Machine-learning estimates, not calculations

## 4H-SiC in P63mc, N on Si's site next to Ti on Si's site
surrogate HSE06 results
binding energy (positive if they attract) (between neutral defects): 0.45 eV